Predictions of a model fitted to DFT (not first-principles results)

[ML-r2SCAN] Si3Ge2N4O4 (space group Pmn21): predicted electronic band gap = 4.16 eV
[ML-r2SCAN] trigonal TaBe3C (space group P-3m1, no. 164): plasma energy = 4.81 eV
[ML-r2SCAN] Pb3Be on amorphous Al2O3 (remark: a learned potential made the glass): unrelaxed work of separation = 0.60 J/m²
[ML-r²SCAN with HSE06 band edges] orthorhombic CaGa2Se4 (space group Fddd, no. 70), H on the Se site, in the growth that favours it most (remark: further charges may be stable): energy of defect formation with the Fermi level at the gap centre = 1.94 eV
[an ML model of a learned potential] amorphous Al59Si41 oxynitride with 40% N: density = 2.87 g/cm³
[ML-r2SCAN] monoclinic Ba2YAg5O6 (space group C2/m, no. 12), at 300 K: isotope-pure lattice thermal conductivity (LTC) = 1.38 W/(m K)
[ML-r²SCAN with HSE06 band edges] LaGa2/ZnSe(001) interface (remark: this method failed a lab check): electron injection barrier = 0.57 eV
[ML-r²SCAN+rVV10 with HSE06 band edges] 1L ZrSe3 on a NiSi2(111) electrode (remark: this method failed a lab check): electron injection barrier = 0.35 eV
[ML-r2SCAN] tetragonal NbRh5Zn2 (space group I4/mmm, no. 139), (110)-oriented surface: surface energy per unit area = 2.26 J/m²
[ML-HSE06] orthorhombic Cs2Pb4O7 (space group Pnnm, no. 58), (100)-oriented surface, from the bulk band edges: valence band maximum below the vacuum level = 5.32 eV
[ML-r²SCAN+U] monoclinic RaY2CoO5 (space group P2_1/c, no. 14): predicted electronic band gap = 2.92 eV
[ML-r2SCAN] tetragonal V5Zn4 (space group I4/mmm, no. 139), (110)-oriented surface: E_ads(Cl) from r2SCAN = -2.54 eV
[ML-r2SCAN] CaTi(BS3)2 (space group R-3), (10-14) surface: valence band maximum below the vacuum level = 6.14 eV
[ML-r2SCAN] Ca2MgC (space group Cmcm): plasma energy = 2.89 eV
[ML-HSE06] tetragonal Cu2BeSnS4 (space group I-42m, no. 121), Co on the Cu site (remark: further charges may be stable): trap level Et − Ev (+1/0) = 0.85 eV
[ML-r2SCAN] La2P (space group I4/mcm): predicted electronic band gap = 0.00 eV
[ML-r²SCAN with HSE06 band edges] ReB2 on ZnO(000-1) (remark: this method failed a lab check): electron injection barrier = 0.08 eV
[ML-PBE0] KBePO4 (space group P-1): static dielectric constant = 6.17
[ML-r2SCAN] amorphous SiO2/HfO2 with a mixed-oxide dipole layer (75% Li, 25% Nd) (remark: a learned potential made the glass; this method failed a lab check; the HfO2 is largely crystalline): change in threshold voltage = -0.797 V
[ML-r2SCAN] orthorhombic La6NiH2Pt (space group Cmcm, no. 63): predicted electronic band gap = 0.00 eV
[ML-r²SCAN+rVV10 with HSE06 band edges] tetragonal Cu2CdGeSe4(001) on top of orthorhombic In4Te3(010): valence-band offset (Cu2CdGeSe4 minus In4Te3) = -0.56 eV
[ML-r2SCAN] non-crystalline lanthanum silicon strontium oxynitride (Si/(La+Si+Sr) = 0.23, Sr/(La+Si+Sr) = 0.12, N/(N+O) = 0.2) (remark: a learned potential made the glass): energy of formation per atom = -2.95 eV per atom
[ML-r2SCAN] orthorhombic SrCa2MgGa3Ni5 (space group Cmmm, no. 65): plasma energy = 3.83 eV
[ML-r2SCAN] monoclinic MgSn2Te8 (space group C2/m, no. 12): predicted electronic band gap = 0.00 eV